# Properties predicted by machine learning for possibly hypothetical materials

Task: estimate the ML-r²SCAN result for Y2AsIn [P63/mmc].
Answer: orientation-averaged linear expansion coefficient α(300 K) 11.2 10⁻⁶/K

Task: estimate the ML-r²SCAN result for amorphous Hf77Si23 oxynitride with 22% N (remark: a learned potential made the glass).
Answer: zero-frequency dielectric constant 17.1

Task: estimate the ML-DD-RSH-CAM result for a substitutional Zn impurity at the Sr site (Zn_{Sr}) in Sr2InTaO6 [C2/m] (remark: further charges may be stable).
Answer: E(-/0) - E_VBM 5.60 eV

Q: What does an ML model of the study of adsorption in HSE06 (starting from r2SCAN's structures) give for an YHoTlGeBi(010) slab [Cmcm]?
A: The O adsorption energy (HSE06) is -0.18 eV.

Task: estimate the ML-r²SCAN result for YPt2 on AlP(110).
Answer: specific interfacial energy 0.51 J m-2

Q: What does ML-r2SCAN+rVV10 with HSE06 band edges give for R-3 ZnPdF6(01-12) on Pbca HfO2(001)?
A: The valence-band edge of ZnPdF6 above that of HfO2 is -1.37 eV.

Task: estimate the ML-r²SCAN result for BaAgSc2 [R-3m].
Answer: unscreened plasma frequency 2.46 eV

Task: estimate the ML-r²SCAN result for the amorphous Al2O3–Tc3Zr interface, interfacial oxygen 2 nm⁻² (remark: a learned potential made the glass).
Answer: rigid work of separation 2.81 J m-2

Q: What does ML-DD-RSH-CAM give for a Be monovacancy (V_{Be}) in BeMg2AlSe4 [F222] (remark: further charges may be stable)?
A: The E(-/0) - E_VBM is 1.16 eV.

Q: What does ML-r²SCAN give for a Ti5C4O2(0001) slab [R-3m]?
A: The surface energy σ is 0.05 J m-2.

Q: What does ML-HSEsol give for Sr2TeBr2 [P-3m1]?
A: The static k value is 7.5.

Q: What does ML-r²SCAN give for Sr3Ca3Ag4 [Amm2]?
A: The modulus of elasticity in shear is 12.2 GPa.

Q: What does ML-r2SCAN+rVV10 with HSE06 band edges give for a XeF4(10-2)/cubic GeTe(110) stack?
A: The valence-band edge of XeF4 above that of GeTe is -3.10 eV.

Task: estimate the ML-r²SCAN result for K2BaBe2Hg2O6 [C2/c] (remark: without LO-TO splitting).
Answer: ω_max(Γ) 940 cm^-1

Q: What does ML-r²SCAN give for largely disordered Sc on amorphous Al2O3 with 7 O/nm² between them (remark: a learned potential made the glass; this method failed a lab check)?
A: The EWF is 3.11 eV.

Task: estimate the ML-r²SCAN result for Re in Mo at 650 K.
Answer: Gibbs energy of GB segregation -0.30 eV

Q: What does ML-r2SCAN+U give for Sr2ZnCoO4 [P3121]?
A: The hole effective mass is 11.2 m0.

Q: What does ML-r2SCAN with hybrid band edges give for amorphous Ta0.9Nb0.1O2.14N0.24 in contact with 4H-SiC (remark: a learned potential made the glass; this method failed a lab check)?
A: The conduction band offset (CBO, Ta0.9Nb0.1O2.14N0.24 minus 4H-SiC) is 0.03 eV.

Q: What does ML-HSE give for Cd(SH)Cl [Pmn21]?
A: The predicted E_g is 3.25 eV.

Q: What does ML-r2SCAN+rVV10 with HSE06 band edges give for a substitutional Mg impurity at the Cu site (Mg_{Cu}) in SrLaCuSe2S [Cmcm] (in the growth environment that most promotes this defect) (remark: further charges may be stable)?
A: The energy of defect formation with the Fermi level at the gap centre is 0.65 eV.

Task: estimate the ML-r2SCAN+rVV10 result for amorphous Al53Y32Co15 oxide (remark: a learned potential made the glass).
Answer: Young modulus 124 GPa

Task: estimate the ML-r²SCAN result for KHfSb [I4/mmm].
Answer: modulus of elasticity in shear 16.0 GPa

Q: What does ML-r2SCAN+rVV10 give for NaB6C6Cl12H30I [R-3]?
A: The effective mass of electrons is 0.98 m0.

Q: What does ML-r²SCAN give for Sr4N2IBr [R-3m]?
A: The predicted E_g is 2.26 eV.

Q: What does ML-r2SCAN+rVV10 give for Nb2MoTe4 [P-3]?
A: The formation energy is -0.42 eV per atom.

Task: estimate the ML-HSE result for a Sr3WSb4(001) slab [C2/c] (from the bulk band edges).
Answer: VBM depth below vacuum 3.73 eV

Q: What does ML-r2SCAN+rVV10 with HSE06 band edges give for R3m BaTiO3(11-20) on P21/c Bi2O3(10-1)?
A: The valence-band edge of BaTiO3 above that of Bi2O3 is -1.21 eV.

Q: What does ML-HSE give for K4Nb3Te5As3Se6 [P63/mmc]?
A: The predicted E_g is 1.18 eV.

Q: What does ML-r²SCAN give for SrAgMg10 [Pmmm]?
A: The bulk modulus B_0 is 37.1 GPa.

Task: estimate the ML-r2SCAN+rVV10 result for CaPt4P6 [R-3] (temperature: 300).
Answer: κ_L (avg., isotopically pure, 300 K, r2SCAN-BTE) 13.3 W/m·K

Q: What does ML-HSE06 + spin-orbit coupling give for In0.9375Ga0.0625As/InP on GaSb(001) (remark: this method failed a lab check)?
A: The valence-band edge of In0.9375Ga0.0625As above that of InP is 0.24 eV.

Q: What does ML-r²SCAN give for KLa2AlTa2O10 [P2]?
A: The formation energy is -3.33 eV per atom.